crystal & symmetry & theory & remark & result \\
\hline
Ti$_3$La$_4$O$_{12}$ & P2$_1$/c & ML-DFT-HSE06 & - & electronic part of the relative permittivity (ε$_{el}$) 4.71 \\
amorphous Ta51Hf30K19 oxide & - & ML-r2SCAN+rVV10 & a learned potential made the glass & formation energy E$_f$ -3.20 eV atom⁻¹ \\
amorphous Si$_{0.42}$Ta$_{0.42}$Y$_{0.16}$O$_{2.13}$ & - & ML-DFT-r2SCAN & a learned potential made the glass & energy of formation -3.06 eV atom⁻¹ \\
P21/m V2O5(001) on Fd-3m LaNi2(111) & - & ML-r2SCAN+rVV10 & this method failed a lab check & ideal work of separation 3.92 J m-2 \\